Properties predicted by machine learning for possibly hypothetical materials.

Task: estimate the ML-r2SCAN+rVV10 result for monolayer WSi2N4 on TaN(100).
Answer: unrelaxed work of separation 0.76 J/m²